ordered NaTa0.4Nb0.6O2F2 [I4/m]; ML-r2SCAN meta-GGA; electronic permittivity: 3.12
H23C18BrO13 [P2_1]; ML-r2SCAN+rVV10; shear modulus: 7.0 GPa
Rb2Cu(O2)Cl4 [I4/mmm], (114) surface, from the bulk band edges; ML-HSE06 hybrid DFT; ionization energy: 7.27 eV
SrZr0.5Hf0.5O3/Ba0.5Ca0.5Sn0.75Ti0.25O3 on PbZrO3(001); an ML model of a dielectric-dependent hybrid + SOC (remark: this method failed a lab check); hole barrier from the first layer into the second: -0.09 eV
melt-quenched amorphous hafnium lanthanum oxynitride (La/(Hf+La) = 0.35, N/(N+O) = 0.29); ML-r2SCAN+rVV10 (remark: a learned potential made the glass); density: 8.35 g/cm³
La4MnOS6 [P63mc]; ML-r2SCAN meta-GGA; hole mass: 2.51 m_e
TaNb2Se6 [C2/m]; ML-r2SCAN meta-GGA; shear modulus: 20.8 GPa
β-In0.25Ga1.75O3/β-Al1.25In0.25Ga0.5O3 heterojunction on a (010) β-Ga2O3 substrate; an ML model of a dielectric-dependent hybrid + SOC (remark: this method failed a lab check); hole barrier from the first layer into the second: 0.10 eV